A machine-learned model estimated all of the following values to approximate the stated functional; they are not calculations or measurements. Some random noise has been added.

Applied to YZn on SiGe(100) with the Pt_i defect at the interface (remark: an idealized interface), surrogate r2SCAN meta-GGA gives the interfacial segregation energy as -2.7 eV.
We report the surrogate r2SCAN meta-GGA minimum segregation energy (interface minus semiconductor interior, at the most favourable site) for Ge on a host lattice site at the junction of Ti3Ga and Si(111) (remark: an idealized interface) as -0.1 eV.
This section concerns Nb2Se3 (relaxed from COD 2107255) on Si(110) with the S_Si substitutional defect at the interface (remark: an idealized interface), whose segregation energy (energy change on moving the dopant from inside the semiconductor to its most stable interface site) in surrogate r2SCAN meta-GGA is about -2.4 eV.
With the surrogate r2SCAN meta-GGA functional, the bulk-to-interface segregation energy for an extra Sc atom between lattice sites at the LaOs2 (relaxed from COD 1537874)/Si(111) interface (remark: an idealized interface) works out to -2.92 eV.
With the surrogate r2SCAN meta-GGA functional, the segregation energy (dopant energy at the best interface site minus that inside the semiconductor) for substitutional Te on the Si site placed at the NbGe2-on-Si(111) interface (remark: an idealized interface) works out to about -2.4 eV.
The entry for the Pt7Cu (relaxed from COD 9017665)/Si(110) heterointerface hosting Al at a site normally held by Si (remark: an idealized interface) records the surrogate r2SCAN meta-GGA interface segregation energy (lowest-energy interface site minus semiconductor bulk site) as -0.9 eV.
Modelling the TiAl3/Si(111) interface with one Sc atom in an interstitial position (remark: an idealized interface) with surrogate r2SCAN meta-GGA, one finds that the segregation energy (best interface site versus semiconductor bulk, negative values favour pile-up) is -1.9 eV.
For the S interstitial at the interface of SiGe(110) with an overlayer of Ni (remark: an idealized interface), the interface segregation energy (lowest-energy interface site minus semiconductor bulk site) expected from surrogate r2SCAN meta-GGA is -3.4 eV.
Modelling P on the Ge sublattice sitting between the YSi film and the Ge(100) surface (remark: an idealized interface) with surrogate r2SCAN meta-GGA, one finds that the best-site segregation energy is -1.72 eV.
Result for an extra vanadium atom between lattice sites located at the Si(100)/a-Mg0.8Al0.2O1.1 boundary (remark: an idealized interface; a learned potential made the glass), surrogate r2SCAN meta-GGA level, dopant segregation energy: about 0.55 eV.
Note on the VNi2 (relaxed from COD 1523674)/Ge(100) interface with one P atom in place of a host Ge atom (remark: an idealized interface): segregation energy per atom (most stable interface position minus a position inside the semiconductor) with surrogate r2SCAN meta-GGA is -1.71 eV.
Based on surrogate r2SCAN meta-GGA, the solute segregation energy (energy with the dopant at its preferred interface site less that with it in the semiconductor) for substitutional Ge on the Si site at the buried interface of Ca-covered Si(100) (remark: an idealized interface) is estimated at -0.5 eV.
With the surrogate r2SCAN meta-GGA functional, the interfacial dopant segregation energy for one Bi atom in place of a host Si atom where Ti3Pt5 (relaxed from COD 1522192) meets Si(110) (remark: an idealized interface) works out to about -0.8 eV.
The surrogate r2SCAN meta-GGA segregation energy (energy change on moving the dopant from inside the semiconductor to its most stable interface site) for Te on the Si sublattice at the interface between Cr and SiGe(110) (remark: an idealized interface) is about -1.7 eV.
Estimated segregation energy per atom (most stable interface position minus a position inside the semiconductor) for substitutional As on the Si site sitting between the Au film and the Si(110) surface (remark: an idealized interface) (surrogate r2SCAN meta-GGA): about -0.78 eV.
For a system consisting of B occupying one Si site at the interface of ScGe (CrB type) on SiGe(100) (remark: an idealized interface), the surrogate r2SCAN meta-GGA segregation energy (energy change on moving the dopant from inside the semiconductor to its most stable interface site) is -1.0 eV.
